Estimates for ideal, clean interfaces

compound	functional	remark	ideal work of separation (W$_{sep}$) [J/m2]
orthorhombic OsAs$_2$(010) on tetragonal Mg$_2$NF(101)	estimated r2SCAN+rVV10	-	0.96
orthorhombic BaCeO$_3$(001) on cubic Mg$_2$Ge(110)	estimated r2SCAN+rVV10	-	1.71
Pm-3m TiRe(110) on F-43m ZnTe(110)	estimated r2SCAN+rVV10	this method failed a lab check: work of separation	2.25
hexagonal YCu$_5$(10-10) on hexagonal CrSb(0001)	estimated r2SCAN+rVV10	-	2.37
cubic Pd(110) on orthorhombic YCuS$_2$(001)	estimated r2SCAN+rVV10	this method failed a lab check: work of separation	1.37
Pbam Y4C5(010) on Fd-3m Bi2Ru2O7(111)	estimated r2SCAN+rVV10	-	3.81
tetragonal Nb$_5$Te$_4$(100) on cubic TbZn(100)	estimated r2SCAN+rVV10	-	1.61
P63/mmc La(0001) on Pnma HfSi(001)	estimated r2SCAN+rVV10	-	2.48
orthorhombic Ca$_2$Sn(001) on hexagonal MgTe(11-20)	estimated r2SCAN+rVV10	-	0.77
P42/mnm MnO2(100) on P4mm PbTiO3(100)	estimated r2SCAN+rVV10	-	1.31
trigonal CaMg$_2$Bi$_2$(0001) on orthorhombic BaZnOS(011)	estimated r2SCAN+rVV10	-	1
monoclinic ScTaO$_4$(110) on cubic CaF$_2$(111)	estimated r2SCAN+rVV10	-	0.92